| Compound | Space group | Theory | Shear modulus [GPa] |
|---|---|---|---|
| Sr8Ce4NpPa3As16 | No. 1 | ML-r2SCAN meta-GGA | 35.9 |